# Predictions of a model fitted to DFT for known or invented materials

formula  symmetry  case  functional  surface energy [J/m^2]
Y6Sb5Se(20-1) surface  #12  -  ML-r2SCAN meta-GGA  0.71
LiBa4Ni intermetallic  #216  (100) surface plane  ML-r2SCAN meta-GGA  0.33
LiBe2BS4(110) surface  #31  -  ML-r2SCAN meta-GGA  0.41
Mn6TeSn  P-6m2  (11-20) surface  ML-r2SCAN meta-GGA  0.83
LiNi3 intermetallic  #221  (110) surface plane  ML-r2SCAN meta-GGA  1.87
platinum sulfide Pt2S3  #166  (12-32) surface plane  ML-r²SCAN+rVV10  0.94
K2SeBr4(110) surface  #139  -  ML-r²SCAN+rVV10  0.19
Al12FeNi2Ir5Rh2(001) surface  #10  -  ML-r²SCAN+rVV10  2.13
terbium zirconium silicide Tb2Zr3Si4  #92  (101) surface plane  ML-r2SCAN meta-GGA  1.70
scandium indium boride Sc2InB2  #65  (010) surface plane  ML-r2SCAN meta-GGA  1.21
LaLuO2Te(100) surface  #107  -  ML-r2SCAN meta-GGA  0.87
strontium zinc chloride SrZnCl4  #88  (211) surface plane  ML-r2SCAN meta-GGA  0.29